Approximate values from a learned model for possibly hypothetical materials (not simulated directly).

With ML-r²SCAN with HSE06 band edges, we obtain for a F_S center in Sr12TeSe3S8 (space group P-1) (remark: further charges may be stable) an Ec − ε(+1/0) of 0.07 eV. With ML-HSE06, we obtain for an Y_Cs center in CsAlP2Se6S (space group C2) (remark: further charges may be stable) an Ec − ε(+1/0) of 1.33 eV. Calculations on a H_i center in RhSbAs (space group P21/c) with ML-DD-RSH-CAM (remark: further charges may be stable) yield an Ec − ε(+1/0) of 0.00 eV. Calculations on an Al_Mg center in magnesium mercury cadmium sulfide (Mg2HgCdS4) (space group I-42m) with ML-r²SCAN with HSE06 band edges (remark: further charges may be stable) yield an Ec − ε(+1/0) of 0.02 eV. Calculations on Mg on Ba's site in Ba4Nb2O9 (space group P63/m) with ML-HSE06 (remark: further charges may be stable) yield an Ec − ε(+1/0) of 4.05 eV. Calculations on a La_Ca center in fluorite CaF2 with ML-HSE06 (remark: further charges may be stable) yield an Ec − ε(+1/0) of 0.97 eV. Calculations on interstitial S in BeInAlSiS6 (space group P31) with ML-r²SCAN+rVV10 with HSE06 band edges (remark: further charges may be stable) yield an Ec − ε(+1/0) of 2.67 eV. Calculations on a Sb_Ga center in ordered Ga0.2In0.8Sb (space group Imm2) with ML-r²SCAN+rVV10 with HSE06 band edges (remark: further charges may be stable) yield an Ec − ε(+1/0) of 0.00 eV. With ML-HSE06, we obtain for a C_O center in ordered Ba0.75Sr0.25O (space group Cmmm) (remark: further charges may be stable) an Ec − ε(+1/0) of 1.46 eV. Calculations on O on N's site in RbC4N5 (space group P21/c) with ML-HSE06 (remark: further charges may be stable) yield an Ec − ε(+1/0) of 2.40 eV. With ML-HSE06, we obtain for a Na_i center in sodium titanium selenide (Na2TiSe3) (space group C2/m) (remark: further charges may be stable) an Ec − ε(+1/0) of 0.09 eV. Calculations on V vacancy in SrZnV2O7 (space group Ama2) with ML-HSE06 (remark: further charges may be stable) yield an Ec − ε(+1/0) of 2.76 eV. With ML-DD-RSH-CAM, we obtain for a Sb_Sn center in intermetallic Ru2TiSn (space group Fm-3m) (remark: further charges may be stable) an Ec − ε(+1/0) of 0.01 eV. Calculations on Ni on B's site in PrBO3 (space group Pnma) with ML-r²SCAN with HSE06 band edges (remark: further charges may be stable; 4f levels left out) yield an Ec − ε(+1/0) of 4.99 eV. Calculations on C on N's site in SrTiN2 (space group P4/nmm) with ML-r²SCAN with HSE06 band edges (remark: further charges may be stable) yield an Ec − ε(+1/0) of 1.59 eV. Calculations on vanadium on the Ga site in Gd2Ga2Sn2S3O7 (space group I41/amd) with ML-r²SCAN with HSE06 band edges (remark: further charges may be stable) yield an Ec − ε(+1/0) of 1.68 eV. Calculations on a Sb_Ge center in ordered Sr0.5Ca1.5Ge (space group Pmc21) with ML-HSE06 (remark: further charges may be stable) yield an Ec − ε(+1/0) of 0.00 eV. With ML-HSE06, we obtain for Hf on Y's site in SrYF5 (space group C2/c) (remark: further charges may be stable) an Ec − ε(+1/0) of 1.51 eV. With ML-r²SCAN+rVV10 with HSE06 band edges, we obtain for a F_Se center in ordered BaSe0.8S0.2 (space group Immm) (remark: further charges may be stable) an Ec − ε(+1/0) of 0.02 eV. With ML-HSE06, we obtain for a Zr_Y center in BaY2Si2O7F2 (space group P-1) (remark: further charges may be stable) an Ec − ε(+1/0) of 1.94 eV. With ML-r²SCAN+rVV10 with HSE06 band edges, we obtain for As on I's site in Ca3AsI3 (space group Pm-3m) (remark: further charges may be stable) an Ec − ε(+1/0) of 2.08 eV. Calculations on a Mo_Te center in scandium indium telluride (ScInTe3) (space group Cmc21) with ML-r²SCAN+rVV10 with HSE06 band edges (remark: further charges may be stable) yield an Ec − ε(+1/0) of 0.87 eV. Calculations on Cs on Ag's site in CsAgP2O6 (space group P21/c) with ML-DD-RSH-CAM (remark: further charges may be stable) yield an Ec − ε(+1/0) of 4.67 eV. Calculations on N on O's site in Sr2PO3N (space group Pnma) with ML-HSE06 (remark: further charges may be stable) yield an Ec − ε(+1/0) of 4.56 eV.